| formula | symmetry | method | long-wavelength birefringence |
|---|---|---|---|
| yttrium pentaborate | P$\bar{1}$, no. 2 | ML-r2SCAN shifted to the HSE06 gap | 0.057 |